# Learned estimates of DFT results

ML-DFT-r2SCAN run on monoclinic manganese iron cobalt boride MnFe2CoB4(001) surface (Pm) finished: workfunction = 4.47 eV
ML-r²SCAN+rVV10 run on orthorhombic CsAl2SbAs(001) surface (Pnma) finished: workfunction = 2.29 eV
ML-DFT-r2SCAN run on hexagonal ruthenium vanadium carbide RuVC2(10-13) surface (P63/mmc) finished: workfunction = 4.44 eV
ML-DFT-r2SCAN run on triclinic Ti2Si3Fe(-121) surface (P-1) finished: workfunction = 4.43 eV
ML-DFT-r2SCAN run on rhombohedral Mg-Ru-Ga compound Mg2RuGa3(01-12) surface (R-3m) finished: workfunction = 3.97 eV
ML-DFT-r2SCAN run on cubic cobalt zinc silicide Co2ZnSi(100) surface (Fm-3m) finished: workfunction = 4.29 eV
ML-DFT-r2SCAN run on tetragonal gadolinium zirconium antimonide GdZrSb(112) surface (I4/mmm) finished: workfunction = 3.61 eV
ML-DFT (LDA) run on TlScHf2Se2 (P63/mmc), (0001) surface finished: workfunction = 4.32 eV